ML-r2SCAN+D4 predicts that At2HAsO (#156) has a shear modulus G of 8 GPa.

ML-DFT-r2SCAN predicts that PtAuZn2 (#47) has a shear modulus G of 43 GPa.